compound	symmetry	case	method	result
BaSrCa5Bi2SiO6	Cmcm	-	ML-r²SCAN	average acoustic velocity 3.0 km s⁻¹
MgFe4Pd	P4/mmm	-	ML-r²SCAN	ε1 at 633 nm -5
Y3Mg3PdFeAg	P-6	-	ML-r²SCAN	sound velocity vT (shear mode) 2.2 km s⁻¹
YCuB4	I4/mmm	-	ML-r²SCAN	mean atomic volume 10.2 Å^3/atom
Na3Li9Hg2Se8	P63mc	-	ML-r2SCAN+rVV10	magnetization M 0.00 Bohr magnetons per atom
HoAg2Si2	I4/mmm	-	ML-r²SCAN	imaginary part of the interband dielectric function at 0.75 eV 27
GdCdMn	P-62m	-	ML-r²SCAN	electronic density of states at the Fermi level N(EF) 0.64 per eV per atom
U2Bi3Ir	P6_3/mmc	neutral Bi vacancy (VBi), Bi-rich	ML-r²SCAN	net magnetic moment change Δμ 0.5 μB
ScZnPdB2	I-4m2	-	ML-r²SCAN	product of bulk resistivity and mean free path (ρ0λ) along the optimal axis 9 ×10⁻¹⁶ Ω m²
Zr3Cu7Bi2Au8	C2/m	-	ML-r²SCAN	spectral reflectance R(λ) at 450 nm 55 %
Cd5Fe2S8	I4/mmm	-	ML-r²SCAN	max. atomic moment 3.5 μB
BaSiS3	Pm-3m	-	ML-r²SCAN	Debye temperature from the first moment of the phonon density of states 392 K